rhombohedral F6IrNi in R-3 by ML-HSE -> refractive index 1.68
trigonal LaSiTe3 in P-31m by ML-HSE -> refractive index 2.71
hexagonal FeH2O6P2Rb in P6_3mc by ML-HSE -> refractive index 1.67
AgBi2O3F in P21/m by ML-HSE -> refractive index 2.26
rhombohedral CGe3O8 in R32 by ML-HSE -> refractive index 1.609
monoclinic Cu2O10P2W in C2/m by ML-r2SCAN and HSE06 -> refractive index 1.81
rhombohedral GeMg3O5 in R3m by ML-HSE -> refractive index 1.72
monoclinic BaCrF6 in C2/m by ML-HSE -> refractive index 1.600
In2Mn2O7 in P-3m1 by ML-HSE -> refractive index 2.45
monoclinic Bi2Lu2O12Ti3 in Cm by ML-HSE -> refractive index 2.25
rhombohedral CoF6Mo in R-3 by ML-r2SCAN+U and HSE06 -> refractive index 1.600
Rb2SrMo2O8 in R-3m by ML-HSE -> refractive index 1.68
In2LiVI6 in C2/m by ML-HSE -> refractive index 2.34
orthorhombic ErO3V by ML-HSE -> refractive index 2.16
monoclinic AcO6ScSrTi in P2_1/m by ML-PBE0, of the electrons alone, at long wavelengths -> refractive index 2.12
YZnAsO in P4/nmm by ML-HSE -> refractive index 2.92